ML estimates for possibly hypothetical materials (not first-principles results):

crystal & method & remark & interface separation energy [J m-2] \\
\hline
SnSe₂ (0001) on SrMg₂As₂ (0001) & ML-r²SCAN+rVV10 & this method failed a lab check & 0.6 \\
ZrSi (001) on AgSbF₆ (110) & ML-r²SCAN+rVV10 & this method failed a lab check & 2.4 \\